# Values estimated by a neural network for possibly hypothetical materials

Calculations on the (110) surface of SrGa2O4 (space group I-42d) with an ML model of the study of adsorption in HSE06 (starting from r²SCAN's structures) yield an energy of fluorine adsorption with the Heyd–Scuseria–Ernzerhof (HSE06) functional of 0.5 eV.
With ML-HSE06 with spin–orbit coupling, we obtain for Hg<sub>0.375</sub>Zn<sub>0.625</sub>S<sub>0.625</sub>Se<sub>0.375</sub>/In<sub>x</sub>Al<sub>1−x</sub>Sb (x = 0.3125) on a (001) InP substrate (remark: this method failed a lab check) a valence band offset ΔE<sub>v</sub> (positive if lower in In<sub>0.3125</sub>Al<sub>0.6875</sub>Sb) of -1.4 eV.
Calculations on Th<sub>2</sub>CS (space group R-3m, no. 166) with ML-r²SCAN+rVV10 yield a K<sub>0</sub> of 132 GPa.
With ML-HSE06, we obtain for vanadium incorporated on the indium sublattice in GaIn<sub>3</sub>N<sub>4</sub> (space group Cm, no. 8) (remark: further charges may be stable) a (+/0) donor level above the valence band of 1.0 eV.
Calculations on Sc<sub>3</sub>Y<sub>9</sub>BaGeS<sub>21</sub> (space group P-1, no. 2) with ML-r2SCAN (remark: without LO-TO splitting) yield a top zone-centre optical mode of 382 1/cm.
With ML-r2SCAN, we obtain for TaMnRaN<sub>3</sub> (space group P2<sub>1</sub>, no. 4) an E<sub>form</sub> of -1.0 eV per atom.
Calculations on Ga<sub>2</sub>MgF<sub>2</sub>Cl<sub>6</sub> (space group P-3, no. 147) with ML-r²SCAN+rVV10 yield a m<sub>h</sub>* of 7 m0.
With ML-r2SCAN, we obtain for CaTa4Al3Co2Rh3 (space group R3m) a rigidity modulus of 81 GPa.
Calculations on amorphous Sc74Mg26 oxynitride with 30% N with an ML model of a learned potential yield a density ρ of 3.7 g/cc.
Calculations on ZnSb<sub>3</sub> (space group C2/m, no. 12) with ML-HSE06 yield an estimated energy gap of 0.0 eV.
Calculations on Au<sub>4</sub>U<sub>8</sub>Y (space group I4/mmm, no. 139) with ML-r2SCAN yield an estimated energy gap of 0.0 eV.
With ML-r²SCAN+rVV10, we obtain for a (001)-oriented C<sub>10</sub>H<sub>10</sub>CuN<sub>2</sub>O<sub>4</sub> surface (space group P-1, no. 2) (from the bulk band edges) an ionization potential (IP) of 5.4 eV.
With ML-r²SCAN+rVV10, we obtain for Al<sub>3</sub>PrCa<sub>2</sub>SO<sub>7</sub> (space group P2<sub>1</sub>, no. 4) a m<sub>h</sub>* of 4 m0.
With ML-r2SCAN, we obtain for Cu<sub>10</sub>Na<sub>4</sub>K<sub>6</sub>Te<sub>35</sub>Se<sub>3</sub>S<sub>2</sub> (space group C2, no. 5) a clamped-ion permittivity ε<sub>∞</sub> computed with the r2SCAN functional of 12.
Calculations on Sr<sub>2</sub>BaSi<sub>3</sub>SbP<sub>4</sub>O<sub>21</sub> (space group P-1, no. 2) with ML-r2SCAN yield a m<sub>e</sub>* of 12 m0.
With ML-r²SCAN+U, we obtain for Cr<sub>3</sub>AlCa<sub>6</sub>Si<sub>6</sub>O<sub>24</sub> (space group C2/c, no. 15) (remark: without LO-TO splitting) a top zone-centre optical mode of 1090 1/cm.
Calculations on a (10-10)-oriented LaSH surface (space group P6<sub>3</sub>/mmc, no. 194) with ML-r2SCAN yield an ionization potential (IP) of 5.5 eV.
Calculations on the (100) surface of VCrMn4Ir6B6 (space group Pmm2) with ML-r2SCAN yield a surface energy per unit area of 2.5 J/m2.
Calculations on Mo<sub>2</sub>YSi<sub>2</sub> (space group I4/mmm, no. 139) with ML-r2SCAN yield a K<sub>0</sub> of 158 GPa.
With ML-r2SCAN, we obtain for Ru<sub>3</sub>Sm<sub>2</sub>Cr (space group Pmmn, no. 59) a rigidity modulus of 35 GPa.
With ML-r2SCAN, we obtain for ScAg/4H-SiC(0001) a specific interfacial energy of 1.1 J/m2.
With ML-r²SCAN with hybrid band edges, we obtain for the a-Tm<sub>0.9</sub>Ba<sub>0.1</sub>O<sub>1.45</sub>/gallium nitride interface (remark: a learned potential made the glass; this method failed a lab check; 4f levels left out) a conduction-band offset ΔE<sub>c</sub> (Tm<sub>0.9</sub>Ba<sub>0.1</sub>O<sub>1.45</sub> relative to GaN) of 1.5 eV.
With ML-r2SCAN, we obtain for Pt<sub>4</sub>La<sub>2</sub>Fe<sub>3</sub> (space group C2/m, no. 12) a rigidity modulus of 32 GPa.
With ML-r²SCAN with HSE06's shift, we obtain for glassy 37.9B<sub>2</sub>O<sub>3</sub>·62.1PbO (remark: a learned potential made the glass; this method failed a lab check) an estimated optical band gap E<sub>g</sub> from the Tauc plot of 3.8 eV.
With ML-r²SCAN+rVV10, we obtain for amorphous Sb32Se59P9 (remark: a learned potential made the glass) a density ρ of 4.9 g/cc.
With ML-r2SCAN, we obtain for InPdSc (space group F-43m, no. 216) a K<sub>0</sub> of 98 GPa.
With ML-r2SCAN, we obtain for V<sub>4</sub>Ag<sub>11</sub>O<sub>16</sub> (space group P-1, no. 2) an estimated energy gap of 0.0 eV.
With ML-r²SCAN+rVV10, we obtain for Pm-3m YB6(111) on I23 Bi12GeO20(100) (remark: this method failed a lab check) an ideal work of separation of 1.3 J/m2.
Calculations on a dilute S solute in tin (space group I4<sub>1</sub>/amd, no. 141) with ML-r2SCAN yield a solution energy relative to the elemental solute of 0.0 eV.
With ML-r2SCAN, we obtain for Ba2MgO3 (space group C2/c) an E<sub>form</sub> of -2.8 eV per atom.
Calculations on Ga<sub>3</sub>AuY<sub>2</sub> (space group Cm, no. 8) with ML-r2SCAN yield a plasma frequency of 3.5 eV.
Calculations on ReHfC<sub>2</sub> (space group P6<sub>3</sub>/mmc, no. 194) with ML-r2SCAN yield an estimated energy gap of 0.0 eV.